All values below are estimates from a machine-learned model of what the named method would give, not calculations or measurements. Some random noise has been added.

The predicted segregation energy (best interface site versus semiconductor bulk, negative values favour pile-up) for the Na_i defect at the TaNi2 (relaxed from COD 1522278)/Ge(111) interface (remark: an idealized interface), using ML-r2SCAN, is -1.0 eV.
When the Ta_i defect at the junction of amorphous La2O3 and Ge(001) (remark: an idealized interface; a learned potential made the glass) is treated with ML-r2SCAN, the interfacial dopant segregation energy is -6.4 eV.
If ML-HSE06 is used for substitutional Pd directly beside substitutional Al on the Si site in Si, the resulting neutral binding energy (referenced to the two isolated neutral defects, positive if pairing is favoured) is 1.0 eV.
Result for the Mo(110)/bixbyite-type Y2O3(110) stack with a sheet density of 1.4e15 N atoms per cm² between the layers (remark: this method failed a lab check: a work of adhesion's change between two substrates), ML-r2SCAN+rVV10 level, relaxed separation work (lower of the values for leaving the impurity on the film or on the substrate): 1.7 J/m2.
For a system consisting of a complex of the Zr interstitial and B at an interstitial site at nearest-neighbour separation in InP, the ML-HSE06 association energy (energy released on pairing, with all species neutral) is 1.82 eV.
ML-r2SCAN puts the segregation energy (best interface site versus semiconductor bulk, negative values favour pile-up) for a single H interstitial at the interface of Si(001) with an overlayer of Hf3Ge2 (remark: an idealized interface) at about -0.7 eV.
Estimated best-site segregation energy (interface minus semiconductor interior) for the La/Ge(110) heterointerface hosting the Si_Ge substitutional defect (remark: an idealized interface) (ML-r2SCAN): -0.1 eV.
